Machine-learning estimates, not calculations

compound  method  remark  work of interfacial separation [J/m2]
P4/mmm TiAl(001) on P6/mmm ScB2(0001)  ML-predicted r²SCAN+rVV10  -  7.9
Ni₅Ge₃(100) (C2) on top of ScPdSb(110) (F4̄3m)  ML-predicted r²SCAN+rVV10  this method failed a lab check: work of separation  2.57
CuAl₂(110) (I4/mcm) on top of NbIr₃(111) (Pm3̄m)  ML-predicted r²SCAN+rVV10  -  4.64
YPt₂(110) (Fd3̄m) on top of LaFeO₃(100) (Pnma)  ML-predicted r²SCAN+rVV10  this method failed a lab check: work of separation  2.13
Fd-3m YRh2(100) on Pm-3n W(110)  ML-predicted r²SCAN+rVV10  -  4.49
ZnCl₂(010) (Pna2₁) on top of MoTe₂(0001) (P6₃/mmc)  ML-predicted r²SCAN+rVV10  -  0.25
R-3c Ga2O3(01-12) on P42/nmc ZrO2(001)  ML-predicted r²SCAN+rVV10  -  2.39
P63/mmc BN(0001) on Pm-3m BaZrO3(110)  ML-predicted r²SCAN+rVV10  -  0.46
FePt(101) (P4/mmm) on top of CdZnTe₂(100) (P4̄m2) [zincblende (110)]  ML-predicted r²SCAN+rVV10  this method failed a lab check: work of separation  1.3
Re(101̄0) (P6₃/mmc) on top of Hf₂N₂S(0001) (P3̄m1)  ML-predicted r²SCAN+rVV10  this method failed a lab check: work of separation  2.85
Nb₂AlC(0001) (P6₃/mmc) on top of PrPt₂(100) (Fd3̄m)  ML-predicted r²SCAN+rVV10  -  3.95
PdCu₃(110) (Pm3̄m) on top of Ge₂ON₂(110) (Cmc2₁)  ML-predicted r²SCAN+rVV10  this method failed a lab check: work of separation  2.01
Pnma Ru2Si(100) on F-43m BN(110)  ML-predicted r²SCAN+rVV10  this method failed a lab check: work of separation  2.78
P63/mmc NiSb(10-11) on P-3m1 ZrS2(0001)  ML-predicted r²SCAN+rVV10  this method failed a lab check: work of separation  1.03
TiGa₃(101) (I4/mmm) on top of SiO₂(001) (I4̄2d)  ML-predicted r²SCAN+rVV10  this method failed a lab check: work of separation  2.03
CoSi₂(110) (Fm3̄m) on top of Rb₃AuO(110) (Pm3̄m)  ML-predicted r²SCAN+rVV10  this method failed a lab check: work of separation  0.62
MoO₂(100) (P4₂/mnm) on top of Bi₃Se₄(0001) (R3̄m)  ML-predicted r²SCAN+rVV10  -  0.26
P-62m TaN(11-20) on Pm-3m NbIr3(100)  ML-predicted r²SCAN+rVV10  -  3.82
Fm-3m Cu(110) on Im-3m Fe(111)  ML-predicted r²SCAN+rVV10  -  4.02
Pm-3m LaPb3(100) on I4/mmm Ba4As2O(001)  ML-predicted r²SCAN+rVV10  this method failed a lab check: work of separation  1.03
TiSi₂(010) (Fddd) on top of Sb₂Te₃(0001) (R3̄m)  ML-predicted r²SCAN+rVV10  this method failed a lab check: work of separation  0.88
Ni₅Ge₃(110) (C2) on top of CrSb(0001) (P6₃/mmc)  ML-predicted r²SCAN+rVV10  -  2.56
SrIn₂P₂(101̄0) (P6₃/mmc) on top of Tb₂O₂Te(103) (I4/mmm)  ML-predicted r²SCAN+rVV10  -  0.6
Ti(101̄0) (P6₃/mmc) on top of Sr₃Ti₂O₇(001) (I4/mmm)  ML-predicted r²SCAN+rVV10  this method failed a lab check: work of separation  2.21